| Crystal | Space group | Method | Volume [Å³ per atom] |
|---|---|---|---|
| BiRhSi3 | C2/m | ML-r2SCAN | 19.3 |